Machine-learning estimates:

crystal	space group	system	method	surface formation energy [J/m2]
LiGaGe2P4	I-4	(1 0 0) face	ML-r2SCAN meta-GGA	0.9
K2SrV4O12	P4/nbm	(110) surface	ML-r2SCAN+rVV10	0.5
NaSbF6	Fm-3m	(111) surface	ML-r2SCAN meta-GGA	0.2
NaLa2RhO6	P21/c	(001) surface	ML-r2SCAN meta-GGA	1.1
thorium germanide (ThGe2)	Cmcm	(1 3 0) face	ML-r2SCAN meta-GGA	1.1
Ge3I4Br8	P2_1/c	(0 1 1) face	ML-r2SCAN+rVV10	0.1
BiAsO4	Pnc2	(1 0 0) face	ML-r2SCAN meta-GGA	0.6
zinc chromium oxide (ZnCrO4)	P2_1/c	(3 0 -4) face	ML-r2SCAN meta-GGA	0.4
Ga3AsP2	Imm2	(1 0 0) face	ML-r2SCAN meta-GGA	0.8
Li2ZnGeTe4	I-4	(1 0 1) face	ML-r2SCAN meta-GGA	0.3
Ag2VO2(PO4)	C2/m	(2 0 1) face	ML-r2SCAN meta-GGA	0.4
Cu4ZnGa5	P-3m1	(11-20) surface	ML-r2SCAN meta-GGA	0.9